Note: every value here is a machine-learned estimate of the named method's result; none was calculated or measured. Some random noise has been added.

In surrogate r2SCAN, the interface segregation energy (referenced to the dopant inside the semiconductor, negative if the best interface site attracts it) associated with the Na_i defect at an interface site in the Cr/SiGe(110) stack (remark: an idealized interface) is -0.78 eV.
Density functional theory with surrogate r2SCAN+rVV10 puts the work of separation (relaxed separated slabs minus the joined interface, per unit area, with the impurity on its preferred side) for Cu(111) on orthorhombic perovskite-type LaGaO3(100) with B at a coverage of 2/3 ML trapped beneath the film (remark: this method failed a lab check: a work of adhesion's change between two substrates) at 2.02 J/m2.
Based on surrogate r2SCAN, the dopant segregation energy (best interface site relative to the semiconductor interior, negative if the interface is preferred) for Sb on a host lattice site at the interface that Si(001) forms with amorphous Al2Mg2O5 (remark: an idealized interface; a learned potential made the glass) is estimated at -0.5 eV.
System: the Zr_i defect paired with a single Mo interstitial at nearest-neighbour distance in tetragonal SrTiO3; functional: surrogate HSE06; neutral-pair binding energy (positive when the pair is more stable than its separate neutral parts): 0.9 eV.
